Task: estimate the ML-r2SCAN result for orthorhombic CuMgPtO4 in Imma, orthorhombic (calculated at 300 K).
Answer: frequency at 90% cumulative lattice thermal conductivity 157 cm-1

Task: estimate the ML-r2SCAN result for rhombohedral ordered Rb0.625K0.375H in R-3m, rhombohedral (calculated at 300 K).
Answer: frequency at 90% cumulative lattice thermal conductivity 84 cm-1

Q: What does ML-r2SCAN give for AsPIrRuO8 in Cmc21 (at 300 K)?
A: The frequency at 90% cumulative lattice thermal conductivity is 159 cm-1.

Task: estimate the ML-r2SCAN result for monoclinic Y3SnSb2Au3 in P21, monoclinic (calculated at 300 K).
Answer: frequency at 90% cumulative lattice thermal conductivity 73 cm-1

Task: estimate the ML-r2SCAN+rVV10 result for tetragonal ordered Hg0.5Cd0.5Se in P-4m2, tetragonal (calculated at 300 K).
Answer: frequency at 90% cumulative lattice thermal conductivity 95 cm-1

Task: estimate the ML-r2SCAN result for orthorhombic Ti2O3(SO4) in Cccm, orthorhombic (calculated at 300 K).
Answer: frequency at 90% cumulative lattice thermal conductivity 352 cm-1

Task: estimate the ML-r2SCAN result for cubic Na2LaNdF8 in Fm-3m, cubic (calculated at 300 K).
Answer: frequency at 90% cumulative lattice thermal conductivity 196 cm-1

Q: What does ML-r2SCAN+rVV10 give for C17H14O4 in P-1 (at 300 K)?
A: The frequency at 90% cumulative lattice thermal conductivity is 134 cm-1.

Task: estimate the ML-r2SCAN result for tetragonal La2CeVCu3S9 in I-42d, tetragonal (calculated at 300 K).
Answer: frequency at 90% cumulative lattice thermal conductivity 75 cm-1

Task: estimate the ML-r2SCAN+rVV10 result for hexagonal Y3CuGeSe7 in P63, hexagonal (calculated at 300 K).
Answer: frequency at 90% cumulative lattice thermal conductivity 88 cm-1

Task: estimate the ML-r2SCAN result for Lu2Ti2O7 in Fd-3m (at 300 K).
Answer: frequency at 90% cumulative lattice thermal conductivity 380 cm-1

Task: estimate the ML-r2SCAN result for hexagonal Ce2Ti3Si3O16 in P63/mmc, hexagonal (calculated at 300 K).
Answer: frequency at 90% cumulative lattice thermal conductivity 263 cm-1

Q: What does ML-r2SCAN give for hexagonal Li8TiO6 in P63cm, hexagonal (calculated at 300 K)?
A: The frequency at 90% cumulative lattice thermal conductivity is 200 cm-1.

Q: What does ML-r2SCAN+U give for BaNi(SO4)2 in P1 (at 300 K)?
A: The frequency at 90% cumulative lattice thermal conductivity is 191 cm-1.

Q: What does ML-r2SCAN+rVV10 give for triclinic Mg15BeSnSi15As32 in P1, triclinic (calculated at 300 K)?
A: The frequency at 90% cumulative lattice thermal conductivity is 98 cm-1.

Task: estimate the ML-r2SCAN+rVV10 result for triclinic Cs2Sn2GeS6 in P-1, triclinic (calculated at 300 K).
Answer: frequency at 90% cumulative lattice thermal conductivity 92 cm-1

Task: estimate the ML-r2SCAN+U result for Fr3Mo4O4(PO4)3 in P1 (at 300 K).
Answer: frequency at 90% cumulative lattice thermal conductivity 186 cm-1

Q: What does ML-r2SCAN give for monoclinic ThB2S5 in C2/c, monoclinic (calculated at 300 K)?
A: The frequency at 90% cumulative lattice thermal conductivity is 105 cm-1.

Q: What does ML-r2SCAN give for tetragonal LiLaMo2O8 in I-4, tetragonal (calculated at 300 K)?
A: The frequency at 90% cumulative lattice thermal conductivity is 215 cm-1.

Q: What does ML-r2SCAN+rVV10 give for tetragonal AcIn2Se4 in P4/nnc, tetragonal (calculated at 300 K)?
A: The frequency at 90% cumulative lattice thermal conductivity is 83 cm-1.

Task: estimate the ML-r2SCAN+U result for monoclinic MgNiF4 in P21/c, monoclinic (calculated at 300 K).
Answer: frequency at 90% cumulative lattice thermal conductivity 240 cm-1

Task: estimate the ML-r2SCAN result for tetragonal AgCu2SbS4 in I-42m, tetragonal (calculated at 300 K).
Answer: frequency at 90% cumulative lattice thermal conductivity 92 cm-1

Q: What does ML-r2SCAN give for orthorhombic Sr2BMoSO7 in Cmm2, orthorhombic (calculated at 300 K)?
A: The frequency at 90% cumulative lattice thermal conductivity is 184 cm-1.

Q: What does ML-r2SCAN give for triclinic Li6ZrSn2O9 in P-1, triclinic (calculated at 300 K)?
A: The frequency at 90% cumulative lattice thermal conductivity is 231 cm-1.

Q: What does ML-r2SCAN give for monoclinic Cs2BeGeO4 in C2, monoclinic (calculated at 300 K)?
A: The frequency at 90% cumulative lattice thermal conductivity is 324 cm-1.

Task: estimate the ML-r2SCAN result for CaCu2O4 in I41/a (at 300 K).
Answer: frequency at 90% cumulative lattice thermal conductivity 174 cm-1

Q: What does ML-r2SCAN give for cubic ordered K1.5Li1.5ScF6 in Ia-3d, cubic (calculated at 300 K)?
A: The frequency at 90% cumulative lattice thermal conductivity is 175 cm-1.

Q: What does ML-r2SCAN+rVV10 give for rhombohedral ordered NaSe0.25S0.75 in R-3m, rhombohedral (calculated at 300 K)?
A: The frequency at 90% cumulative lattice thermal conductivity is 153 cm-1.

Task: estimate the ML-r2SCAN+rVV10 result for Sr2SiTe2S2 in P21/m (at 300 K).
Answer: frequency at 90% cumulative lattice thermal conductivity 121 cm-1

Q: What does ML-r2SCAN give for half-Heusler TmNiSb (calculated at 300 K)?
A: The frequency at 90% cumulative lattice thermal conductivity is 138 cm-1.

Q: What does ML-r2SCAN give for B2 BaSe (calculated at 300 K)?
A: The frequency at 90% cumulative lattice thermal conductivity is 114 cm-1.

Q: What does ML-r2SCAN give for orthorhombic Sr2InAlO5 in Cmc21, orthorhombic (calculated at 300 K)?
A: The frequency at 90% cumulative lattice thermal conductivity is 215 cm-1.